Predictions of a model fitted to DFT for materials that may not exist (not simulated directly):

Within ML-HSE06+SOC, In0.1875Al0.125Ga0.6875N/In0.0625Al0.1875Ga0.75N on Mg0.0625Zn0.9375O(0001) (remark: this method failed a lab check) is found to have a valence-band offset (first layer minus the second layer) of 0.1 eV.

the interface of In$_{0.3125}$Ga$_{0.6875}$As$_{0.4375}$P$_{0.125}$Sb$_{0.4375}$ with InAs on InP(001) was studied in ML-HSE06+SOC (remark: this method failed a lab check), where its valence-band offset (first layer minus the second layer) equals 0.3 eV.

Within ML-HSE06+SOC, the interface of HgMgS (56.25% Hg) with MgSSe (6.25% Se) on ZnTe(001) (remark: this method failed a lab check) is found to have a valence-band offset (first layer minus the second layer) of 0.7 eV.

In0.75Al0.25As0.3125P0.125Sb0.5625/Hg0.3125Cd0.4375Mg0.25Te on CdTe(110) was studied in ML-HSE06+SOC (remark: this method failed a lab check), where its valence-band offset (first layer minus the second layer) equals 0.5 eV.

Within ML-HSE06+SOC, Si0.5Ge0.4375Sn0.0625/Ge on In0.25Ga0.75As(001) (remark: this method failed a lab check) is found to have a valence-band offset (first layer minus the second layer) of -0.3 eV.

Within ML-HSE06+SOC, the interface of GeSn (6.25% Sn) with SiGe (43.75% Ge) on GaAs(110) (remark: this method failed a lab check) is found to have a valence-band offset (first layer minus the second layer) of 0.5 eV.

the interface of AlAsSb (56.25% Sb) with InGaSb (43.75% In) on GaSb(001) was studied in ML-HSE06+SOC (remark: this method failed a lab check), where its valence-band offset (first layer minus the second layer) equals -0.7 eV.

Within ML-HSE06+SOC, the interface of InP with In$_{0.6875}$Ga$_{0.3125}$P$_{0.5}$Sb$_{0.5}$ on GaSb(110) (remark: this method failed a lab check) is found to have a valence-band offset (first layer minus the second layer) of -0.5 eV.

In0.875Ga0.125P/AlAs0.3125Sb0.6875 on InP(001) was studied in ML-HSE06+SOC (remark: this method failed a lab check), where its valence-band offset (first layer minus the second layer) equals -0.6 eV.

Within ML-HSE06+SOC, the interface of InGaAs (12.5% In) with InGaP (62.5% In) on GaAs(001) (remark: this method failed a lab check) is found to have a valence-band offset (first layer minus the second layer) of 0.5 eV.

the interface of AlGaP (37.5% Al) with In$_{0.25}$Al$_{0.75}$As$_{0.4375}$P$_{0.5625}$ on In$_{0.0625}$Al$_{0.9375}$P(001) was studied in ML-HSE06+SOC (remark: this method failed a lab check), where its valence-band offset (first layer minus the second layer) equals -0.2 eV.

the interface of In$_{0.3125}$Ga$_{0.6875}$As$_{0.375}$Sb$_{0.625}$ with AlAsSb (50% Sb) on GaSb(001) was studied in ML-HSE06+SOC (remark: this method failed a lab check), where its valence-band offset (first layer minus the second layer) equals 0.5 eV.

Within ML-HSE06+SOC, the interface of CdSe with MgS$_{0.0625}$Se$_{0.4375}$Te$_{0.5}$ on Zn$_{0.125}$Cd$_{0.875}$Se(001) (remark: this method failed a lab check) is found to have a valence-band offset (first layer minus the second layer) of 0.0 eV.

Within ML-HSE06+SOC, the interface of InGaAs (68.75% In) with In$_{0.5625}$Al$_{0.0625}$Ga$_{0.375}$As$_{0.5}$Sb$_{0.5}$ on MgS$_{0.3125}$Te$_{0.6875}$(110) (remark: this method failed a lab check) is found to have a valence-band offset (first layer minus the second layer) of -0.2 eV.

the interface of Si$_{0.71875}$Ge$_{0.21875}$Sn$_{0.0625}$ with Hg$_{0.125}$Zn$_{0.875}$S$_{0.0625}$Se$_{0.9375}$ on Si(001) was studied in ML-HSE06+SOC (remark: this method failed a lab check), where its valence-band offset (first layer minus the second layer) equals 0.8 eV.

Within ML-HSE06+SOC, ZnS0.4375Se0.375Te0.1875/MgS0.5Se0.375Te0.125 on GaAs(001) (remark: this method failed a lab check) is found to have a valence-band offset (first layer minus the second layer) of 0.6 eV.

the interface of AlN with InAlN (31.25% In) on ZnO(0001) was studied in ML-HSE06+SOC (remark: this method failed a lab check), where its valence-band offset (first layer minus the second layer) equals -0.3 eV.

In0.5625Ga0.4375As/Hg0.1875Mg0.8125Se on GaAs(110) was studied in ML-HSE06+SOC (remark: this method failed a lab check), where its valence-band offset (first layer minus the second layer) equals 1.4 eV.

Within ML-HSE06+SOC, the interface of AlGaAs (75% Al) with In$_{0.5}$Al$_{0.25}$Ga$_{0.25}$P on InP(001) (remark: this method failed a lab check) is found to have a valence-band offset (first layer minus the second layer) of 0.2 eV.

Within ML-HSE06+SOC, the interface of SiGe (18.75% Ge) with Hg$_{0.25}$Zn$_{0.75}$S$_{0.5}$Te$_{0.5}$ on Ge(001) (remark: this method failed a lab check) is found to have a valence-band offset (first layer minus the second layer) of 0.2 eV.

Within ML-HSE06+SOC, the interface of Si$_{0.78125}$Ge$_{0.125}$Sn$_{0.09375}$ with In$_{0.1875}$Ga$_{0.8125}$As$_{0.875}$P$_{0.125}$ on In$_{0.4375}$Al$_{0.5625}$As$_{0.75}$P$_{0.25}$(110) (remark: this method failed a lab check) is found to have a valence-band offset (first layer minus the second layer) of 0.2 eV.

the interface of In$_{0.5625}$Al$_{0.4375}$As$_{0.5}$Sb$_{0.5}$ with In$_{0.5625}$Al$_{0.125}$Ga$_{0.3125}$As on InAs(001) was studied in ML-HSE06+SOC (remark: this method failed a lab check), where its valence-band offset (first layer minus the second layer) equals 0.1 eV.

Within ML-HSE06+SOC, the interface of In$_{0.375}$Al$_{0.5}$Ga$_{0.125}$As with In$_{0.375}$Al$_{0.625}$As$_{0.5}$Sb$_{0.5}$ on GaSb(001) (remark: this method failed a lab check) is found to have a valence-band offset (first layer minus the second layer) of -0.1 eV.

the interface of InGaSb (62.5% In) with CdSSe (43.75% Se) on GaSb(001) was studied in ML-HSE06+SOC (remark: this method failed a lab check), where its valence-band offset (first layer minus the second layer) equals 1.8 eV.

Within ML-HSE06+SOC, InP/In0.125Al0.875As0.5Sb0.5 on GaSb(001) (remark: this method failed a lab check) is found to have a valence-band offset (first layer minus the second layer) of -0.3 eV.

Within ML-HSE06+SOC, In0.375Ga0.625As0.375P0.625/Hg0.375Zn0.625S0.6875Se0.25Te0.0625 on GaAs0.5625P0.4375(001) (remark: this method failed a lab check) is found to have a valence-band offset (first layer minus the second layer) of 0.5 eV.

Within ML-HSE06+SOC, AlAs0.5625Sb0.4375/In0.0625Ga0.9375Sb on AlP0.125Sb0.875(001) (remark: this method failed a lab check) is found to have a valence-band offset (first layer minus the second layer) of -0.7 eV.

the interface of InGaN (6.25% In) with InAlN (25% In) on GaN(0001) was studied in ML-HSE06+SOC (remark: this method failed a lab check), where its valence-band offset (first layer minus the second layer) equals 0.2 eV.

Within ML-HSE06+SOC, the interface of CdS with GaAsSb (12.5% Sb) on InP(001) (remark: this method failed a lab check) is found to have a valence-band offset (first layer minus the second layer) of -1.6 eV.

the interface of SiGe (21.875% Ge) with SiGe (81.25% Ge) on GaP(001) was studied in ML-HSE06+SOC (remark: this method failed a lab check), where its valence-band offset (first layer minus the second layer) equals -0.6 eV.

Within ML-HSE06+SOC, the interface of AlGaN (18.75% Al) with In$_{0.0625}$Al$_{0.5625}$Ga$_{0.375}$N on Al$_{0.1875}$Ga$_{0.8125}$N(0001) (remark: this method failed a lab check) is found to have a valence-band offset (first layer minus the second layer) of 0.2 eV.

the interface of GeSn (6.25% Sn) with GaPSb (6.25% Sb) on Si$_{0.59375}$Ge$_{0.40625}$(001) was studied in ML-HSE06+SOC (remark: this method failed a lab check), where its valence-band offset (first layer minus the second layer) equals 1.0 eV.